README: all listed values are machine-learned estimates of what the stated method would give and should not be cited as calculations or measurements. Some random noise has been added.

In the case of Cl on Te's site next to Nb on Zn's site in ZnTe (F-43m), the pairing energy (neutral pair from neutral constituents, positive if bound) from ML-predicted HSE06 is 0.83 eV.
For 1L MoSe2 with the Pt adatom sitting right next to substitutional P on the Se site, the ML-predicted HSE06 neutral binding energy (referenced to the two isolated neutral defects, positive if pairing is favoured) is 2.2 eV.
ML-predicted HSE06 | F<sub>O</sub>–Cu<sub>i</sub> in θ-Al<sub>2</sub>O<sub>3</sub> | association energy for neutral pair from neutral constituents (energy released on pairing) | -0.2 eV
Result for Br_O–Cl_O in C-type scandium oxide, ML-predicted HSE06 level, E_b (neutral pair from neutral constituents, positive means attraction): -0.44 eV.
[ML-predicted HSE06] The association energy (neutral defects, > 0 is attractive) for a defect pair of a Fe substitutional on Ga and a Co substitutional on Ga in zincblende GaAs is 0.3 eV.
For the binding energy (positive if they attract) (between neutral defects) of interstitial Au next to interstitial Zn in cubic Sc2O3 (Ia-3), ML-predicted HSE06 yields about 2.42 eV.
In the case of a V_O-Co_i pair in sinoite (Si2N2O), the binding energy (positive if they attract) (between neutral defects) from ML-predicted HSE06 is 3.2 eV.
If ML-predicted HSE06 is used for the complex formed by O at the P position and a B interstitial (O_P–B_i) in zinc-blende indium monophosphide (No. 216), the resulting binding energy Eb for neutral pair from neutral constituents (positive if bound) is 2.8 eV.
At the ML-predicted HSE06 level, the binding energy (neutral defects, positive if bound) for a complex of a Cd dopant on a Zr site and Zn at an interstitial site (Cd_{Zr}–Zn_{i}) in zircon (ZrSiO4) is 6.3 eV.
System: a chromium interstitial defect next to molybdenum at the zirconium position in monoclinic zirconia; functional: ML-predicted HSE06; pairing energy for neutral defects (positive = bound): 4.5 eV.
System: indium-site cobalt paired with a missing indium atom in bixbyite indium oxide; functional: ML-predicted HSE06; binding energy Eb for neutral defects (positive = bound): 0.8 eV.
The ML-predicted HSE06 value of the pair binding energy (neutral pair from neutral constituents, isolated defects minus complex) for the (Cuᵢ + Feᵢ) complex in cuprite (red copper oxide) is 1.00 eV.
Question: For interstitial Ti next to interstitial Ti in cubic Sc2O3 (Ia-3), what is the association energy for neutral defects (positive means attraction) in ML-predicted HSE06? Answer: 0.71 eV.
According to ML-predicted HSE06, the binding energy (positive if they attract) (between neutral defects) for the lithium-fluorine pair (Li_Ga–F_i) in beta-Ga2O3 (No. 12) equals 1.65 eV.
Estimated pair binding energy (neutral pair from neutral constituents, energy cost of separating the pair) for S on O's site next to interstitial Zr in ZrSiO4 (I41/amd) (ML-predicted HSE06): 0.6 eV.
ML-predicted HSE06 Eb for neutral defects (> 0 is attractive) for the O_i-Zr_i complex in quartz-type germanium oxide: 4.5 eV.
Within the ML-predicted HSE06 approximation, the E_bind (neutral defects, positive means attraction) for a vacancy of Ga next to Au on Zn's site in InGaZnO4 (P2/m, an ordered alloy) takes the value 2.0 eV.
